Calculated results with some random noise added

m-ZrO2, Mg_Zr-V_O pair by approximate HSE06 → -1/-2 level, VBM-referenced 4.56 eV
α-Al2O3, Hf_Al substitution next to an O interstitial by approximate HSE06 → +1/-1 level, VBM-referenced 3.72 eV
Hf0.5Zr0.5O2 in hafnia's polar orthorhombic form, with Hf and Zr in alternate (001) planes, Ta on Hf's site next to interstitial O by approximate HSE06 (remark: the host may rearrange around Ta_Hf–O_i(-3); the host may rearrange around Ta_Hf–O_i(-4); some electrons of Ta_Hf–O_i(-4) may be the host's own) → -3/-4 ionization level above the VBM 5.69 eV
hafnon, HfSiO4, vacancy on the Si sublattice in the first coordination shell of the O vacancy by approximate HSE06 (remark: v_O–v_Si can rearrange into a lower defect) → ε(-2/-3) referenced to the valence band edge 6.25 eV
polar orthorhombic HfO2, C_O-Ti_Hf complex by approximate HSE06 → thermodynamic -3/-4 level above the valence band 6.27 eV
C (Fd-3m), S_C-C_i complex by approximate HSE06 (remark: the host may rearrange around S_C–C_i(0)) → +1/0 thermodynamic level (from VBM) 0.9 eV
low quartz (SiO2), complex of a Hf atom occupying a Si site and Zr substituting for Si by approximate HSE06 → energy of the +1/0 transition above the valence band top 0.53 eV
zinc-blende InP (F-43m), nearest-neighbor pair of Si in place of one In atom and S in place of one P atom by approximate HSE06 → (+2/+1) level measured from the valence band maximum 0.98 eV
4H-SiC, boron replacing a carbon atom paired with germanium in place of one silicon atom by approximate HSE06 → position of the 0/-1 level above the VBM 0.72 eV
wurtzite BeO, single B atom replacing Be as a nearest neighbour of the B-on-Be substitution by approximate HSE06 (remark: the host may rearrange around B_Be–B_Be(-4); B_Be–B_Be(-4) may not be converged; B_Be–B_Be(-6) has rearranged away from the named sites; some electrons of B_Be–B_Be(-6) may be the host's own; B_Be–B_Be(-6) may not be converged) → thermodynamic -4/-6 level above the valence band 8.73 eV
wurtzite AlN, C at a N site next to substitutional Ca on the Al sublattice by approximate HSE06 → thermodynamic charge transition level (-1/-2) from the valence band 3.2 eV
zinc-blende ZnS (F-43m), nearest-neighbour configuration of Al on the Zn sublattice and a vacancy left by a missing S atom by approximate HSE06 → ε(+3/+1) referenced to the valence band edge 0.95 eV